These calculated values have been blurred a little, so none is exact.

If you need the metastable (+/0) donor level above the valence band for a defect pair of a S-on-As substitution and an As monovacancy in gallium monoarsenide (remark: the host may rearrange around S_As–v_As(0); S_As–v_As can rearrange into a lower defect), approximate r2SCAN gives about 0.13 eV.
Entry for a defect pair of an Al-on-Hf substitution and a Sr-on-Hf substitution in hafnium zirconate (No. 7, ordered alloy): approximate r2SCAN metastable (2-/3-) triple acceptor level above the valence band = about 0.84 eV.
Estimated metastable (6+/5+) transition level above the valence band for a defect pair of a S-on-O substitution and a Ti-on-Hf substitution in monoclinic hafnium dioxide (remark: S_O–Ti_Hf(+6) may not be converged; the host may rearrange around S_O–Ti_Hf(+6)) (approximate r2SCAN): 1.10 eV.
Note that the approximate HSE06 metastable (2+/+) double donor level above the valence band for Ca on Zr's site next to La on Zr's site in monoclinic ZrO2 (P21/c) (remark: the host may rearrange around Ca_Zr–La_Zr(+2)) is about 0.6 eV.
Applied to a defect pair of a Ga-on-Al substitution and a native O interstitial in α-aluminium oxide (No. 167), approximate HSE06 gives the metastable (2-/3-) triple acceptor level above the valence band as about 8.09 eV.
If you need the metastable (+/0) donor level above the valence band for a defect pair of a Ge-on-Al substitution and a S-on-N substitution in aluminium nitride, approximate PBE0 gives 4.19 eV.
The approximate HSE06 metastable (2-/3-) triple acceptor level above the valence band for a defect pair of a La-on-Hf substitution and a Sr-on-Hf substitution in hafnium zirconate (No. 7, ordered alloy) is 1.08 eV.
In approximate HSE06, the metastable (2+/+) double donor level above the valence band associated with O on P's site next to Se on P's site in zinc-blende InP (F-43m) is 1.08 eV.
Using approximate r2SCAN, we find that the metastable (2+/+) double donor level above the valence band for F on O's site next to interstitial N in monoclinic HfO2 (P21/c) (remark: F_O–N_i can rearrange into a lower defect) is about 1.8 eV.
For a defect pair of a N-on-P substitution and an In monovacancy in indium monophosphide (remark: N_P–v_In(+1) can rearrange into a lower defect; the host may rearrange around N_P–v_In(+1); N_P–v_In can rearrange into a lower defect), approximate HSE06 gives the metastable (2+/+) double donor level above the valence band as 0.0 eV.
Density functional theory with approximate PBE0 puts the metastable (2-/3-) triple acceptor level above the valence band for a defect pair of an Y-on-Al substitution and an Al monovacancy in alpha-aluminium oxide (No. 167) (remark: Y_Al–v_Al can rearrange into a lower defect) at about 2.08 eV.
Note that the approximate HSE06 metastable acceptor ionization energy (0/-) for S on O's site next to interstitial O in monoclinic HfO2 (P21/c) (remark: S_O–O_i(0) has rearranged away from the named sites) is 3.57 eV.
Approximate r2SCAN | Ge on Y's site next to Hf on Y's site in cubic Y2O3 (Ia-3) | metastable (+/0) donor level above the valence band | 1.81 eV
Entry for a defect pair of a N-on-O substitution and a Zr-on-In substitution in cubic indium sesquioxide (remark: N_O–Zr_In(+3) has rearranged away from the named sites): approximate r2SCAN metastable (4+/3+) transition level above the valence band = about -0.3 eV.
